# Estimates from a network trained on simulations for real and hypothetical materials

With ML-r²SCAN, we obtain for a neutral Fe vacancy (VFe) in ZnRu₃Fe₂ (P4/mmm) (at the Fe-rich extreme) a formation enthalpy of 2.34 eV.
Calculations on Rb3Mo10O30 (C2/m) with ML-HSE yield a predicted band-gap energy of 0.00 eV.
With ML-r²SCAN, we obtain for the (110) facet of SnCdCs₂Se₄ (I-42m) a valence band maximum below the vacuum level of 3.51 eV.
Calculations on Cu₄Dy₂Li₂Si (P-1) with ML-r²SCAN yield an intrinsic resistivity at 300 K of 48 μΩ cm.
With ML-r²SCAN, we obtain for the (011) surface of ScRuGa (Imma) a γ_surf of 1.65 J m-2.
With ML-RPBE, we obtain for the (001) facet of Ni₂TmP₂ (I4/mmm) an adsorption energy of atomic nitrogen at the GGA-RPBE level of -0.68 eV.
Calculations on lutetium pyrogermanate (Lu₂Ge₂O₇) (P-1) with ML-r2SCAN+U and HSE06 yield an optical dielectric constant of 3.44.
Calculations on an O self-interstitial (Oᵢ) in ZnAgAsO₄ (P2₁/c) (Δμ at the growth limit of lowest defect ΔHf) with ML-r2SCAN with HSE06 band edges (remark: further charges may be stable) yield a formation energy with the Fermi level at midgap of 2.50 eV.
With ML-r²SCAN, we obtain for the (10-17) facet of RuFe₃Sc₂ (R-3m) a vacuum work function of 3.52 eV.
With ML-r2SCAN+rVV10, we obtain for amorphous Sc52Ti48 oxide (remark: a learned potential made the glass) a Young's modulus of 131 GPa.
With ML-r2SCAN+rVV10, we obtain for Li(110) on SnO2(101) (rutile structure) (remark: this method failed a lab check) a work of separation W_sep of 3.31 J m-2.
Calculations on a Cr substitutional on In (CrIn) in ordered In₀.₅Al₀.₅As (I-42d) with ML-DD-RSH-CAM (remark: further charges may be stable) yield a transition level ε(-/0) measured from the VBM of 0.81 eV.